Output of a DFT surrogate for real and hypothetical materials

We ran ML-r²SCAN on Pt2GeSi [P21/c] and found that its reflectance (633 nm) is 45.9 %.
When Sr8Zn9Cu3Si5Ge15 [Ibam] is calculated with ML-r²SCAN, the reflectance (633 nm) is 47.8 %.
We ran ML-r²SCAN on AuSn$_{4}$TeS$_{2}$ [P2/m] and found that its reflectance (633 nm) is 61.7 %.
We ran ML-r²SCAN on Rh$_{3}$PbSn$_{2}$ [P$\bar{6}$2m] and found that its reflectance (633 nm) is 56.4 %.
When Eu$_{2}$SrSb$_{2}$ [P4] is calculated with ML-r2SCAN+rVV10, the reflectance (633 nm) is 30.9 %.
We ran ML-r²SCAN on ErPdSn [P$\bar{6}$2m] and found that its reflectance (633 nm) is 53.0 %.
When YTi$_{2}$Ge$_{2}$B [P4/mmm] is calculated with ML-r²SCAN, the reflectance (633 nm) is 47.5 %.
When La$_{4}$NiRu$_{2}$ [Fdd2] is calculated with ML-r²SCAN, the reflectance (633 nm) is 58.1 %.
When CaLa10Si7RuRh16 [P-6m2] is calculated with ML-r²SCAN, the reflectance (633 nm) is 54.0 %.
We ran ML-r²SCAN on Ti$_{8}$CuAg$_{3}$ [P4/mmm] and found that its reflectance (633 nm) is 61.2 %.
When HfRu$_{4}$Zn$_{2}$Sr [P4/mmm] is calculated with ML-r²SCAN, the reflectance (633 nm) is 55.0 %.
We ran ML-r2SCAN+rVV10 on Sc$_{7}$BSb$_{6}$N$_{2}$ [P$\bar{3}$] and found that its reflectance (633 nm) is 44.3 %.